Estimates, from a fitted model

For each compound: ML-estimated static relative permittivity; ML-estimated band gap energy [eV]; ML-estimated Debye temperature θ_D [kelvins]; ML-estimated shear modulus [GPa]
SmYO<sub>3</sub> | 21, 5.39, 446, 73
PbF1.99H0.01 | 34, 5.79, 208, 22
Ba<sub>3</sub>Yb<sub>2</sub>TeS<sub>5</sub> | 15, 2.32, 215, 25
Na<sub>4</sub>Be<sub>3</sub>O<sub>5</sub> | 7.9, 4.89, 605, 42
KZn₂H₃S₂O₁₀ | 7.2, 6.30, 405, 27
RbHICl | 5.3, 5.36, 121, 4.9
La<sub>2</sub>S<sub>2</sub>O | 19, 3.09, 285, 35
Li<sub>4</sub>Nb<sub>2</sub>O<sub>7</sub> | 20, 4.08, 532, 57
Sr3NdNb3O12 | 35, 4.19, 428, 61
MnIrO<sub>3</sub> | 15, 0.80, 404, 68
Ge3(AlO3)4 | 6.9, 6.37, 625, 73
KNaTeO₃ | 7.6, 4.04, 272, 17
K<sub>5</sub>Li<sub>6</sub>SiB<sub>11</sub>O<sub>24</sub> | 6.0, 6.49, 489, 28
EuNbO<sub>6</sub>Sr<sub>2</sub> | 32, 3.46, 405, 63
O<sub>6</sub>ScTaTi [Pbcn] | 37, 3.69, 556, 90
Li<sub>2</sub>MgRuO<sub>4</sub> [Fm-3m] | 15, 0.68, 574, 66
TaTiInO6 | 37, 3.53, 517, 90
K<sub>2</sub>Sr<sub>12</sub>C<sub>31</sub> | 8, 3.23, 263, 16
Na<sub>4</sub>BeAlSi<sub>4</sub>IO<sub>12</sub> | 5.4, 6.03, 458, 31
Ba<sub>2</sub>Tb<sub>0.016</sub>Y<sub>0.3</sub>TaAu<sub>0.7</sub>O<sub>6.032</sub> | 23, 2.67, 346, 64
ScCoB<sub>5</sub>O<sub>10</sub> | 8, 4.09, 850, 100
SiAg<sub>8</sub>Se<sub>6</sub> | 14, 1.09, 151, 13
germanium dichloride | 17, 4.09, 184, 9
CuMg(SeO<sub>4</sub>)<sub>2</sub> | 7.1, 3.12, 389, 32
Ag<sub>3.12</sub>P<sub>0.94</sub>V<sub>0.06</sub>O<sub>4</sub> | 10, 2.26, 216, 15
Ca2Sr3Ta4O15 | 35, 4.22, 418, 73
Ge<sub>0.97</sub>Rh<sub>0.03</sub>F<sub>2</sub> | 16, 4.19, 211, 9
Sr3Ta4Cd2O15 | 36, 3.91, 387, 66
K<sub>2</sub>GdCrPO<sub>8</sub> | 9, 2.43, 333, 22
NdTbO<sub>3</sub> | 23, 4.96, 400, 69
Sr<sub>4</sub>DyAl<sub>3</sub>O<sub>10</sub> | 12, 6.11, 455, 55
Sm<sub>3</sub>Ga<sub>3</sub>GeO<sub>11</sub> | 16, 4.92, 451, 62